Estimated by a model fitted to DFT

| Crystal | Space group | System | Functional | Remark | Result |
|---|---|---|---|---|---|
| AlN (aluminum nitride) | - | In substitutional on Al neighboring a Ta substitutional on Al | ML-predicted HSE06 | shallow levels aren't counted | (-/2-) CTL below the CBM 0.13 eV |
| h-boron nitride | P6₃/mmc | C substitutional on B neighboring a Mn substitutional on B | ML-estimated HSE06 | - | pairing energy for (C_{B}-Mn_{B})⁻ from C_{B}⁰ + Mn_{B}⁻ (energy released on pairing) 0.77 eV |
| β-gallium oxide | C2/m | Al substitutional on Ga neighboring a N interstitial defect | estimated HSE06 | shallow levels aren't counted | (2+/+) CTL below the CBM 2.81 eV |
| θ-alumina | C2/m | O-vacancy-assisted migration of O-site Se, neutral | ML-predicted r2SCAN | - | migration barrier 4.31 eV |
| ferroelectric orthorhombic hafnium oxide | - | Lu substitutional on Hf neighboring a Sc substitutional on Hf | estimated HSE06 | - | pairing energy for n-type limit, E_F = E_c (energy released on pairing) -0.15 eV |
| 3C-silicon carbide | F-43m | B substitutional on Si neighboring a vanadium interstitial defect | ML-estimated HSE06 | - | pairing energy for (B_{Si}-vanadiumᵢ)²⁺ from B_{Si}⁻ + vanadiumᵢ³⁺ (energy released on pairing) 3.19 eV |
| cubic yttrium oxide | - | Cl substitutional on O neighboring an I substitutional on O | ML-HSE06 | - | pairing energy for (Cl_{O}-I_{O})²⁺ from Cl_{O}⁺ + I_{O}⁺ (energy released on pairing) 0.17 eV |
| Si (silicon) | - | Co substitutional neighboring a Fe interstitial defect | surrogate HSE06 | shallow levels aren't counted | (+/0) CTL above the VBM 0.6 eV |
| InP (indium phosphide) | - | S substitutional on P neighboring a Ti substitutional on In | surrogate HSE06 | - | pairing energy for (S_{P}-Ti_{In})²⁺ from S_{P}⁺ + Ti_{In}⁺ (energy released on pairing) -0.5 eV |
| m-zirconia | - | Si substitutional on Zr neighboring a Cu interstitial defect | surrogate HSE06 | shallow levels aren't counted | (+/-) CTL above the VBM 4.3 eV |
| rhombohedral yttrium oxyfluoride | R-3m | Ta interstitial migration, +2 charge state | ML-predicted HSE06 | - | migration barrier 1.87 eV |
| BeO | P63mc | C migration by the vacancy mechanism, wurtzite, on Be's site, paired with a vacancy of Be, charge 0 | ML-predicted r2SCAN | - | migration barrier 2.67 eV |
| C | Fd-3m | Be on C's site next to interstitial vanadium (V, which isn't a vacancy) | ML-predicted HSE06 | shallow levels aren't counted | (+/0) CTL above the VBM 2.44 eV |
| α-quartz GeO2 | P3121 | F on O's site next to interstitial Ni | ML-predicted HSE06 | shallow levels aren't counted | (2+/+) CTL above the VBM 1.51 eV |
| HfZrO₄ (HZO) | Pc | Ga substitutional on Hf neighboring a Zn substitutional on Hf, ordered alloy structure | estimated HSE06 | - | pairing energy for (Ga_{Hf}-Zn_{Hf})²⁺ from Ga_{Hf}⁺ + Zn_{Hf}⁺ (energy released on pairing) 0.79 eV |
| zinc-blende GaAs | F-43m | Ti on Ga's site next to a vacancy of As | surrogate HSE06 | shallow levels aren't counted | (+/0) CTL above the VBM 0.54 eV |
| wurtzite GaN | P63mc | Cl on N's site next to Sn on Ga's site | surrogate HSE06 | - | pairing energy for n-type limit, E_F = E_c (energy released on pairing) 0.42 eV |
| alpha-quartz silica | - | As substitutional on O neighboring a K interstitial defect | ML-estimated HSE06 | - | pairing energy for (As_{O}-Kᵢ)²⁻ from As_{O}⁻ + Kᵢ⁻ (energy released on pairing) 0.44 eV |
| zircon-type ZrSiO₄ | - | As substitutional on O neighboring a Ga substitutional on Zr | ML-HSE06 | - | pairing energy for neutral pair from neutral constituents (energy released on pairing) 3.47 eV |
| bixbyite indium oxide | - | Hf substitutional on In neighboring a Cu interstitial defect | surrogate HSE06 | shallow levels aren't counted | (3+/2+) CTL above the VBM 1.02 eV |
| A-type lanthanum oxide | - | Zn substitutional on La neighboring the O self-interstitial | ML-HSE06 | - | pairing energy for n-type limit, E_F = E_c (energy released on pairing) -0.24 eV |
| anatase (titanium dioxide) | - | Zr substitutional on Ti neighboring a Ti-site vacancy | surrogate HSE06 | shallow levels aren't counted | (0/4-) CTL above the VBM 1.87 eV |
| AlAs (aluminum arsenide) | - | Na substitutional on Al neighboring a Ni substitutional on Al | ML-HSE06 | - | pairing energy for neutral pair from neutral constituents (energy released on pairing) 0.43 eV |
| sinoite (disilicon dinitride oxide) | - | La substitutional on Si neighboring a C interstitial defect | ML-predicted HSE06 | shallow levels aren't counted | (-/3-) CTL above the VBM 5.18 eV |